{"formula": "Rh(111) deposited on Pd2Si(10−11)", "xc": "ML-r2SCAN+rVV10", "remark": "this method failed a lab check", "interface separation energy [J/m²]": 3.50}
{"formula": "RuAl(110) on ZnGa2O4(001) (spinel structure)", "xc": "ML-r2SCAN+rVV10", "remark": "this method failed a lab check", "interface separation energy [J/m²]": 1.44}
{"formula": "Nb(110) deposited on PbF2(111)", "xc": "ML-r2SCAN+rVV10", "remark": "this method failed a lab check", "interface separation energy [J/m²]": 1.42}
{"formula": "Rh(111) deposited on HfC(001)", "xc": "ML-r2SCAN+rVV10", "remark": "this method failed a lab check", "interface separation energy [J/m²]": 3.62}
{"formula": "TiN(001) deposited on HfGeO4(001)", "xc": "ML-r2SCAN+rVV10", "remark": "this method failed a lab check", "interface separation energy [J/m²]": 1.15}
{"formula": "Fe(110) deposited on OsO2(101)", "xc": "ML-r2SCAN+rVV10", "remark": "this method failed a lab check", "interface separation energy [J/m²]": 3.57}
{"formula": "Sr(001) on CaSnO3(001) (orthorhombic perovskite structure)", "xc": "ML-r2SCAN+rVV10", "remark": "this method failed a lab check", "interface separation energy [J/m²]": 2.35}
{"formula": "Rh(111) deposited on Ca-ended CaZrO3(010)", "xc": "ML-r2SCAN+rVV10", "remark": "this method failed a lab check", "interface separation energy [J/m²]": 1.33}
{"formula": "Ag(111) deposited on Pd2Si(11−21)", "xc": "ML-r2SCAN+rVV10", "remark": "this method failed a lab check", "interface separation energy [J/m²]": 2.33}
{"formula": "Ce(001) deposited on YVO4(100)", "xc": "ML-r2SCAN+rVV10", "remark": "this method failed a lab check", "interface separation energy [J/m²]": 1.63}
{"formula": "Pb(111) deposited on tungsten carbide-structured TaN(10−10)", "xc": "ML-r2SCAN+rVV10", "remark": "this method failed a lab check", "interface separation energy [J/m²]": 0.88}
{"formula": "Rh(111) on VB(111) (CrB structure)", "xc": "ML-r2SCAN+rVV10", "remark": "this method failed a lab check", "interface separation energy [J/m²]": 5.27}
{"formula": "Rh(001) deposited on corundum-structured In2O3(11−20)", "xc": "ML-r2SCAN+rVV10", "remark": "this method failed a lab check", "interface separation energy [J/m²]": 2.14}
{"formula": "Ir(001) on Mo2C(101) (ζ-Fe2N structure)", "xc": "ML-r2SCAN+rVV10", "remark": "this method failed a lab check", "interface separation energy [J/m²]": 5.03}
{"formula": "Zn(0001) deposited on HfSiO4(100)", "xc": "ML-r2SCAN+rVV10", "remark": "this method failed a lab check", "interface separation energy [J/m²]": 0.52}
{"formula": "Re(0001) deposited on B-ended AlB2(10−14)", "xc": "ML-r2SCAN+rVV10", "remark": "this method failed a lab check", "interface separation energy [J/m²]": 4.01}
{"formula": "Sr(001) deposited on MgSiN2(100)", "xc": "ML-r2SCAN+rVV10", "remark": "this method failed a lab check", "interface separation energy [J/m²]": 1.58}
{"formula": "Bi(0001) deposited on MgCO3(10−14)", "xc": "ML-r2SCAN+rVV10", "remark": "this method failed a lab check", "interface separation energy [J/m²]": 0.24}
{"formula": "Cu(001) on Y2Si2O7(110) (thortveitite structure)", "xc": "ML-r2SCAN+rVV10", "remark": "this method failed a lab check", "interface separation energy [J/m²]": 0.96}
{"formula": "Rh(111) on MgSiN2(100) (β-NaFeO2 structure)", "xc": "ML-r2SCAN+rVV10", "remark": "this method failed a lab check", "interface separation energy [J/m²]": 2.57}
{"formula": "Hf(0001) deposited on TiN(001)", "xc": "ML-r2SCAN+rVV10", "remark": "this method failed a lab check", "interface separation energy [J/m²]": 3.04}
{"formula": "Cr(110) on Mo-ended Mo2B(001) (CuAl2 structure)", "xc": "ML-r2SCAN+rVV10", "remark": "this method failed a lab check", "interface separation energy [J/m²]": 4.88}
{"formula": "NiAl(110) on C-ended W2C(110) (ζ-Fe2N structure)", "xc": "ML-r2SCAN+rVV10", "remark": "this method failed a lab check", "interface separation energy [J/m²]": 2.81}
{"formula": "Ta(110) deposited on NbN(110)", "xc": "ML-r2SCAN+rVV10", "remark": "this method failed a lab check", "interface separation energy [J/m²]": 4.43}
{"formula": "Tl(0001) deposited on TaB(111)", "xc": "ML-r2SCAN+rVV10", "remark": "this method failed a lab check", "interface separation energy [J/m²]": 1.68}
{"formula": "Zn(0001) on Ga2O3(100) (β-gallia structure)", "xc": "ML-r2SCAN+rVV10", "remark": "this method failed a lab check", "interface separation energy [J/m²]": 0.49}
{"formula": "Ir(001) deposited on KMgF3(110)", "xc": "ML-r2SCAN+rVV10", "remark": "this method failed a lab check", "interface separation energy [J/m²]": 0.69}
{"formula": "Ag(111) deposited on Al-ended Ta2AlC(0001)", "xc": "ML-r2SCAN+rVV10", "remark": "this method failed a lab check", "interface separation energy [J/m²]": 2.68}
{"formula": "Ru(0001) deposited on NbSi2(11−21)", "xc": "ML-r2SCAN+rVV10", "remark": "this method failed a lab check", "interface separation energy [J/m²]": 4.78}
{"formula": "Fe(110) deposited on ZrC(001)", "xc": "ML-r2SCAN+rVV10", "remark": "this method failed a lab check", "interface separation energy [J/m²]": 3.12}
{"formula": "Cu3Au(111) deposited on Sn-ended SrSnO3(010)", "xc": "ML-r2SCAN+rVV10", "remark": "this method failed a lab check", "interface separation energy [J/m²]": 1.50}
{"formula": "Cr(110) deposited on Nb-ended NbB2(0001)", "xc": "ML-r2SCAN+rVV10", "remark": "this method failed a lab check", "interface separation energy [J/m²]": 4.88}